| Crystal | Theory | Remark | Result |
|---|---|---|---|
| Bi0.5La0.5InO3/SrHfO3 heterojunction on KTaO3(001) | an ML model of a dielectric-dependent hybrid+SOC | this method failed a lab check | conduction band offset (SrHfO3 relative to La0.5Bi0.5InO3) 1.1 eV |
| NaNb0.75Ta0.25O3/Ba0.5Pb0.5Hf0.25Ti0.75O3 heterojunction on PbTi0.5Ge0.5O3(001) | an ML model of a dielectric-dependent hybrid+SOC | this method failed a lab check | conduction band offset (Ba0.5Pb0.5Hf0.25Ti0.75O3 relative to NaTa0.25Nb0.75O3) 0.0 eV |
| KTaO3/SrSn0.75Hf0.25O3 heterojunction on AgTaO3(001) | an ML model of a dielectric-dependent hybrid+SOC | this method failed a lab check | conduction band offset (SrHf0.25Sn0.75O3 relative to KTaO3) 1.5 eV |
| Na0.5K0.5TaO3/SrSn0.25Hf0.75O3 heterojunction on BaSnO3(001) | an ML model of a dielectric-dependent hybrid+SOC | this method failed a lab check | conduction band offset (SrHf0.75Sn0.25O3 relative to K0.5Na0.5TaO3) 2.5 eV |
| β-Al1.5In0.5O3/β-Al0.75In0.25GaO3 on β-Ga2O3(001) | an ML model of a dielectric-dependent hybrid+SOC | this method failed a lab check | conduction band offset (β-Al0.75In0.25GaO3 relative to β-Al1.5In0.5O3) -0.4 eV |
| LaSc0.25Ga0.75O3/Ba0.5Pb0.5Hf0.25Ge0.75O3 heterojunction on LaAlO3(001) | an ML model of a dielectric-dependent hybrid+SOC | this method failed a lab check | conduction band offset (Ba0.5Pb0.5Hf0.25Ge0.75O3 relative to LaGa0.75Sc0.25O3) -2.4 eV |
| BaTiO3/BaTi0.75Hf0.25O3 heterojunction on KTaO3(001) | an ML model of a dielectric-dependent hybrid+SOC | this method failed a lab check | conduction band offset (BaHf0.25Ti0.75O3 relative to BaTiO3) 0.0 eV |
| β-In0.5Al1.5O3/β-AlGaO3 heterojunction on β-Al0.5Ga1.5O3(001) | an ML model of a dielectric-dependent hybrid+SOC | this method failed a lab check | conduction band offset (β-AlGaO3 relative to β-Al1.5In0.5O3) 0.1 eV |
| Sr0.5Ba0.5TiO3/BiScO3 heterojunction on K0.5Ag0.5Ta0.25Nb0.75O3(001) | an ML model of a dielectric-dependent hybrid+SOC | this method failed a lab check | conduction band offset (BiScO3 relative to Ba0.5Sr0.5TiO3) 1.0 eV |
| β-Al0.25In0.5Ga1.25O3/β-Ga1.75Al0.25O3 heterojunction on β-AlIn0.5Ga0.5O3(010) | an ML model of a dielectric-dependent hybrid+SOC | this method failed a lab check | conduction band offset (β-Al0.25Ga1.75O3 relative to β-Al0.25In0.5Ga1.25O3) 0.5 eV |
| SrHf0.5Ti0.5O3/Ba0.5Sr0.5Zr0.5Ge0.5O3 on La0.5Y0.5ScO3(001) | an ML model of a dielectric-dependent hybrid+SOC | this method failed a lab check | conduction band offset (Ba0.5Sr0.5Zr0.5Ge0.5O3 relative to SrHf0.5Ti0.5O3) 1.5 eV |
| β-Al1.5In0.25Ga0.25O3/β-Al0.25In0.25Ga1.5O3 heterojunction on β-AlGaO3(001) | an ML model of a dielectric-dependent hybrid+SOC | this method failed a lab check | conduction band offset (β-Al0.25In0.25Ga1.5O3 relative to β-Al1.5In0.25Ga0.25O3) -0.9 eV |
| LaGaO3/Bi0.5La0.5ScO3 heterojunction on SrTiO3(001) | an ML model of a dielectric-dependent hybrid+SOC | this method failed a lab check | conduction band offset (La0.5Bi0.5ScO3 relative to LaGaO3) -1.0 eV |
| PbTiO3/PbGe0.75Ti0.25O3 heterojunction on CaTiO3(001) | an ML model of a dielectric-dependent hybrid+SOC | this method failed a lab check | conduction band offset (PbTi0.25Ge0.75O3 relative to PbTiO3) 0.2 eV |
| Ba0.5Ca0.5Zr0.25Sn0.75O3/SrZrO3 heterojunction on Sr0.5Ca0.5Zr0.75Ti0.25O3(001) | an ML model of a dielectric-dependent hybrid+SOC | this method failed a lab check | conduction band offset (SrZrO3 relative to Ba0.5Ca0.5Zr0.25Sn0.75O3) 0.9 eV |
| β-Al0.25In0.5Ga1.25O3/β-Ga0.75Al1.25O3 heterojunction on β-Al1.25Ga0.75O3(010) | an ML model of a dielectric-dependent hybrid+SOC | this method failed a lab check | conduction band offset (β-Al1.25Ga0.75O3 relative to β-Al0.25In0.5Ga1.25O3) 1.8 eV |
| Ba0.5Ca0.5Hf0.25Sn0.75O3/Bi0.5Y0.5ScO3 heterojunction on NaNbO3(001) | an ML model of a dielectric-dependent hybrid+SOC | this method failed a lab check | conduction band offset (Y0.5Bi0.5ScO3 relative to Ba0.5Ca0.5Hf0.25Sn0.75O3) 0.6 eV |
| CaSn0.5Zr0.5O3/CaSnO3 heterojunction on SrGeO3(001) | an ML model of a dielectric-dependent hybrid+SOC | this method failed a lab check | conduction band offset (CaSnO3 relative to CaZr0.5Sn0.5O3) -1.6 eV |
| KTaO3/SrTi0.75Zr0.25O3 heterojunction on SrTiO3(001) | an ML model of a dielectric-dependent hybrid+SOC | this method failed a lab check | conduction band offset (SrZr0.25Ti0.75O3 relative to KTaO3) 0.1 eV |
| PbHfO3/LaAl0.25Sc0.75O3 on KTaO3(001) | an ML model of a dielectric-dependent hybrid+SOC | this method failed a lab check | conduction band offset (LaAl0.25Sc0.75O3 relative to PbHfO3) 2.5 eV |
| YScO3/Ca0.5Ba0.5SnO3 heterojunction on KTaO3(001) | an ML model of a dielectric-dependent hybrid+SOC | this method failed a lab check | conduction band offset (Ba0.5Ca0.5SnO3 relative to YScO3) -3.2 eV |
| β-Ga1.25Al0.75O3/β-AlGaO3 heterojunction on β-Al0.5In0.25Ga1.25O3(−201) | an ML model of a dielectric-dependent hybrid+SOC | this method failed a lab check | conduction band offset (β-AlGaO3 relative to β-Al0.75Ga1.25O3) 0.3 eV |
| BaTiO3/Ca0.5Ba0.5SnO3 heterojunction on BaTiO3(001) | an ML model of a dielectric-dependent hybrid+SOC | this method failed a lab check | conduction band offset (Ba0.5Ca0.5SnO3 relative to BaTiO3) 0.0 eV |
| β-In0.5Al0.5GaO3/β-Al0.25In0.5Ga1.25O3 heterojunction on β-Al0.5In0.25Ga1.25O3(010) | an ML model of a dielectric-dependent hybrid+SOC | this method failed a lab check | conduction band offset (β-Al0.25In0.5Ga1.25O3 relative to β-Al0.5In0.5GaO3) -0.2 eV |